At the ML-r2SCAN+rVV10 level, InAl₂Sb₃ in #9 (at 300 K) shows a phonon thermal conductivity of the isotopically pure crystal of 16.1 W/(m·K).
According to ML-r²SCAN, Sr₂Cu₃Zn₆ in #189 has a plasma energy of 4.94 eV.
According to ML-HSE06 + spin-orbit coupling, the InP/GaAs₁₋ₓSbₓ (x = 0.125) heterojunction on AlAs₀.₈₇₅Sb₀.₁₂₅(001) (remark: this method failed a lab check) has a valence band offset of InP with respect to GaAs₀.₈₇₅Sb₀.₁₂₅ of -0.50 eV.
At the ML-r2SCAN+rVV10 level, KBaBiO₄ in #129 shows a shear modulus of 38.7 GPa.
According to ML-r2SCAN+rVV10, amorphous Ga97B3 oxide (remark: a learned potential made the glass) has a Young's modulus (Y) of 115 GPa.
At the ML-r²SCAN level, CoCu2Ni10Sn2 in P4/nmm shows a plasma energy of 3.97 eV.
At the ML-r2SCAN+rVV10 with HSE06 band edges level, Sn(100)/CaF₂(110) (fluorite type) shows a Schottky barrier to the conduction band of 4.35 eV.
At the ML-r2SCAN+rVV10 level, MgTcO4F in C2/c shows a hole mass of 7.6 mₑ.
At the ML-r²SCAN level, the (101) surface of ScZr2Nb2Sn2Si in Ima2 shows a DFT-r2SCAN adsorption energy of atomic hydrogen of -1.34 eV.
At the ML-HSE06 + spin-orbit coupling level, the GaP/InₓAl₁₋ₓAs (x = 0.0625) heterojunction on GaAs(001) (remark: this method failed a lab check) shows a conduction band offset of In₀.₀₆₂₅Al₀.₉₃₇₅As with respect to GaP of 0.10 eV.
At the ML-r²SCAN level, Ba₃CuRhO₆ in #15 shows an electron band mass of 9.7 mₑ.
At the ML-r2SCAN+rVV10 with HSE06 band edges level, P42/mnm TaO2(100) on F-43m AlAs(110) (remark: this method failed a lab check) shows a Schottky barrier to the conduction band of 0.99 eV.
According to ML-r²SCAN, CrB on a Ge(001) substrate has an interfacial energy of 2.07 J m-2.
At the ML-r2SCAN with HSE06 band edges level, IrSn on Ge(111) (remark: this method failed a lab check) shows a Schottky barrier to the conduction band of 0.70 eV.
According to ML-HSE06 + spin-orbit coupling, the AlₓGa₁₋ₓN (x = 0.125)/In₀.₁₂₅Al₀.₁₂₅Ga₀.₇₅N heterojunction on MgO(0001) (remark: this method failed a lab check) has a valence band offset of Al₀.₁₂₅Ga₀.₈₇₅N with respect to In₀.₁₂₅Al₀.₁₂₅Ga₀.₇₅N of -0.20 eV.
According to an ML model of a dielectric-dependent hybrid + spin-orbit coupling, the β-(AlₓGa₁₋ₓ)₂O₃ (x = 0.375)/β-AlGaO₃ heterojunction on β-Al₀.₅In₀.₅GaO₃(010) (remark: this method failed a lab check) has a conduction band offset of β-AlGaO₃ with respect to β-Al₀.₇₅Ga₁.₂₅O₃ of 0.29 eV.
At the ML-r2SCAN+U level, KO₄H₄F in #61 shows a hole mass of 29.2 mₑ.
According to ML-r²SCAN, Li₂Ba₆Ti₁₆O₃₉ in #12 has a predicted Eg of 2.98 eV.
At the ML-r²SCAN level, the (111) surface of Co2MnIn in Cm shows a specific surface energy of 1.47 J m-2.
At the ML-r2SCAN+rVV10 level, Ga₂SiS₅ in #12 shows a ΔEf of -0.74 eV per atom.
According to ML-r2SCAN, quasi-harmonic to first order, Be₂SiO₄ in #58 has a mean linear thermal expansion coefficient at 300 K from r2SCAN of 6.0 10⁻⁶/K.
At the ML-r2SCAN+rVV10 level, Al(111)/RuB₂(210) (ruthenium diboride type) (remark: this method failed a lab check) shows an interfacial work of separation of 2.77 J m-2.
At the ML-r²SCAN level, FeGe on an InAs(110) substrate shows an interfacial energy of 1.44 J m-2.
According to ML-r2SCAN+rVV10, a film of cubic C(100) on cubic SrTe(100) (remark: this method failed a lab check) has an interfacial work of separation of 0.79 J m-2.